Within ML-r²SCAN with HSE06 band edges, Sc on the Ca site in gittinsite (CaZrSi$_{2}$O$_{7}$) (optimal growth conditions for forming the defect) (remark: further charges may be stable) is found to have a formation energy with Fermi level in mid gap of -0.53 eV.
Within ML-r2SCAN, CaSc2S4 in Fd-3m is found to have a hole mass of 1.25 m_e.
orthorhombic Be$_{13}$SiNi in Fmm2 was studied in ML-r2SCAN, where its shear modulus equals 107 GPa.
Nb4Ga3In5 in P-43m was studied in ML-r2SCAN, where its shear modulus equals 59 GPa.
Li2YGaCuSn3 in Fddd was studied in ML-r2SCAN, where its resistivity at 300 K equals 29.8 μΩ cm.
Ga$_{3}$Ti in contact with a-Al$_{2}$O$_{3}$, with 2 interfacial O atoms per nm² was studied in ML-r2SCAN (remark: a learned potential made the glass; this method failed a lab check), where its effective work function equals 4.35 eV.
a (010)-oriented monoclinic C$_{4}$Sb$_{2}$F$_{12}$ surface in P2$_{1}$/c was studied in ML-r²SCAN+rVV10, where its surface energy equals 0.11 J/m².
Within ML-r²SCAN+rVV10 with HSE06 band edges, Pm-3m ScPt3(100) on Cmce KO(110), fit 3 (remark: this method failed a lab check) is found to have an electron barrier of 2.14 eV.
Within ML-r2SCAN, tetragonal Na$_{20}$Hf$_{8}$Cl$_{13}$F$_{39}$ in I4$_{1}$22 (remark: without LO-TO splitting) is found to have a highest zone-center phonon frequency of 570 cm⁻¹.
YCoTeO6 in P-31c was studied in ML-HSE06, where its estimated band gap equals 4.60 eV.
tetragonal Ti$_{3}$Ta$_{12}$Si in P4/mmm was studied in ML-r2SCAN, where its estimated band gap equals 0.00 eV.
HfRuLi4O6 in C2 was studied in ML-r2SCAN, where its shear modulus equals 60 GPa.